# Approximate values from a learned model for known or invented materials (not calculations)

crystal  symmetry  case  functional  surface energy [J/m²]
Y3Mg2Cu3  Cmcm  (112) surface  ML-r²SCAN  1.09